Properties predicted by machine learning.

With ML-HSE06 hybrid DFT, we obtain for monoclinic Gd2 In1 Nb3 O18 Zn6 (No. 4) a predicted band gap of 4.35 eV.
Calculations on barylite (BaBe2Si2O7) (No. 62) with ML-DD-r2SCANH with spin-orbit coupling yield a predicted band gap of 9.63 eV.
Calculations on rhombohedral strontium platinum phosphide SrPt4P6 (No. 148) with an ML model of an optimally tuned hybrid with spin-orbit coupling yield a predicted band gap of 0.78 eV.
With ML-HSE06 hybrid DFT, we obtain for ZnGe2P2 (I41/amd) a predicted band gap of 0.42 eV.
With ML-G0W0 with spin-orbit coupling, we obtain for triclinic Ag10 Mg1 S4 Se8 Si2 Zn2 (No. 2) a predicted band gap of 1.66 eV.
Calculations on orthorhombic Ag1 K1 N6 O8 (No. 47) with ML-HSE06 hybrid DFT yield a predicted band gap of 3.28 eV.
Calculations on orthorhombic Ag2 Hg1 O4 Si1 (No. 31) with ML-HSE06 hybrid DFT yield a predicted band gap of 1.17 eV.
With ML-HSE06+D3, we obtain for rhombohedral rubidium neodymium aluminum selenide Rb2Nd2Al2Se7 (No. 166) (remark: 4f levels left out) a predicted band gap of 2.65 eV.
Calculations on monoclinic B2 Ba2 Mg1 S6 (No. 12) with ML-HSE06 hybrid DFT yield a predicted band gap of 2.78 eV.
Calculations on tetragonal yttrium scandium vanadium oxide Y7ScV8O32 (No. 82) with ML-HSE06 hybrid DFT yield a predicted band gap of 4.28 eV.
With ML-G0W0 with spin-orbit coupling, we obtain for Rb2BaNb2O7 (Fmm2) a predicted band gap of 3.96 eV.
Calculations on monoclinic cesium gallium selenide CsGaSe2 (No. 15) with ML-HSE06 hybrid DFT yield a predicted band gap of 3.33 eV.